# Estimates from a network trained on simulations

When BiOI monolayer in contact with RuAl(110) is calculated with ML-r2SCAN+rVV10 with HSE06 band edges (remark: this method failed a lab check), the electron Schottky barrier is -0.5 eV.
We ran ML-r²SCAN on Ga2 Ir1 Nd1 [Cmcm, No. 63] and found that its electrical resistivity at 300 K is 43 μΩ-cm.
We ran ML-r²SCAN on FeZrB metallic glass (atomic ratio Fe:Zr:B = 75:15:10) (remark: a learned potential made the glass) and found that its ΔE_f is 0.0 eV atom⁻¹.
We ran ML-HSE06 on H16 Si4 Tb1 [Cmcm, No. 63] (remark: 4f levels left out) and found that its predicted bandgap energy is 2.4 eV.
We ran ML-r²SCAN on a Bi1 Ir1 Sb1(10-2) slab [P2₁/c, No. 14] and found that its E_surf is 1.0 J/m².
When Mo3 Si4 Ta4 Zr1 [Fmmm, No. 69] is calculated with ML-r²SCAN, the predicted bandgap energy is 0.0 eV.
When an Al1 B5 Cr4(113) slab [Amm2, No. 38] is calculated with ML-r²SCAN, the workfunction is 4.8 eV.
When the (310) surface of CsSmCdSe3 [Cmcm] is calculated with an ML model of the study of adsorption in HSE06+D4 (starting from r2SCAN+rVV10's structures), the adsorption energy of oxygen from HSE06 with the D4 dispersion correction is 1.5 eV.
When AlN(0001) contacted by Mo₂C is calculated with ML-r2SCAN with HSE06 band edges (remark: this method failed a lab check), the electron Schottky barrier is 2.4 eV.
When a-P–Ti–O (23 at.% P, 6.5 at.% Ti and 70.5 at.% O) is calculated with ML-r²SCAN (remark: a learned potential made the glass), the ε_s is 8.
When the (001) surface of Y2ScNi2 [C2/m] is calculated with ML-r²SCAN, the workfunction is 3.0 eV.
We ran ML-r2SCAN+rVV10 on Ag2 H12 N2 Ni10 O6 S8 [P2₁/c, No. 14] and found that its effective mass of a hole (m*_h) is 2.3 m_e.
We ran ML-r²SCAN on a-Si–Mg–Ta–O (15.8 at.% Si, 10.2 at.% Mg, 9.2 at.% Ta and 64.8 at.% O) (remark: a learned potential made the glass) and found that its formation energy E_f is -2.9 eV atom⁻¹.
We ran ML-r2SCAN+rVV10 with HSE06 band edges on a F substitutional on O in Ca2 O6 Sb1 Tl1 [P2₁/c, No. 14] (remark: further charges may be stable) and found that its charge-state transition level (+/0) referenced to the VBM is 2.8 eV.
We ran ML-r²SCAN on Mg1 Nb2 O9 Ra3 [P-3m1, No. 164] and found that its bulk modulus is 135 GPa.
We ran ML-r²SCAN on O7 Pb2 Tb2 [Fd-3m, No. 227] (temp. 300 K) and found that its lattice thermal conductivity κ_l in the absence of isotopic disorder is 3.0 W/mK.
We ran ML-r²SCAN on Br1 O15 Re3 Sr5 [R32, No. 155] and found that its elastic shear modulus is 21 GPa.
We ran ML-DD-RSH-CAM on an O-on-Se antisite in O1 Se4 Zn5 [I-4m2, No. 119] (remark: further charges may be stable) and found that its charge-state transition level (+/0) referenced to the VBM is 0.2 eV.
We ran ML-r2SCAN+rVV10 on AgMg(110) in contact with ZrO2-terminated BaZrO₃(001) (cubic perovskite type) (remark: this method failed a lab check) and found that its interfacial cleavage energy is 1.0 J/m².
We ran ML-DD-r2SCANH with spin-orbit coupling on B7 Cu2 Os2 P7 Si2 [P2₁, No. 4] and found that its predicted bandgap energy is 1.2 eV.
We ran ML-r²SCAN on NiPb metallic glass (atomic ratio Ni:Pb = 68:32) (remark: a learned potential made the glass; the modulus is about 15% above a fully relaxed glass's) and found that its elastic modulus (E) is 54 GPa.
When amorphous Sr51Si49 oxynitride with 28% N is calculated with an ML model of a learned potential, the mass per unit volume is 3.7 g/cm^3.
We ran ML-r²SCAN on Au1 C2 Ga1 Ta4 [Fmmm, No. 69] and found that its bulk modulus is 223 GPa.
We ran ML-r2SCAN and r2SCAN+rVV10 on AuAsS4 [P-1] and found that its optical dielectric constant is 6.0.
We ran ML-r2SCAN+rVV10 on α-In₂Se₃ monolayer (octahedral In down) in contact with TiC(100) and found that its work of adhesion W_adh for rigid separation is 0.6 J/m².
When TaNi₃(001) [Pmmn] on Cu(111) [Fm-3m] is calculated with ML-r2SCAN+rVV10 (remark: this method failed a lab check), the work of separation (WoS) is 3.9 J/m².
When a-Si–Mg–Al–Ti–O–N (22.6 at.% Si, 7.1 at.% Mg, 6.7 at.% Al, 3.2 at.% Ti, 43.5 at.% O and 16.9 at.% N) is calculated with an ML model of a learned potential, the mass per unit volume is 2.7 g/cm^3.
We ran ML-r²SCAN on Pt2 Sn4 Zr3 [Pnnm, No. 58] and found that its unscreened plasma frequency is 2.2 eV.
When Ca1 S2 Sn1 [P2₁/c, No. 14] is calculated with ML-G0W0 with spin-orbit coupling, the predicted bandgap energy is 1.6 eV.
When the junction between SrHf₀.₂₅Zr₀.₇₅O₃ and BaTiO₃, (001) orientation, at the in-plane lattice constant of KNbO₃ is calculated with an ML model of a dielectric-dependent hybrid+SOC (remark: this method failed a lab check), the conduction-band edge of the second layer above that of the first layer is -2.0 eV.
We ran ML-r2SCAN+U on Bi1 O6 V3 [P6₃/mcm, No. 193] and found that its predicted bandgap energy is 0.5 eV.
When Al1 Li1 O2 [I-42d, No. 122] (temperature: 300) is calculated with ML-r²SCAN, the isotopically pure average lattice thermal conductivity at 300 K (r2SCAN, BTE) is 29 W/mK.